{"formula": "Y2Rh3IrGa4", "sg": "No. 166", "xc": "ML-r2SCAN meta-GGA", "elastic constant C12 [GPa]": 118}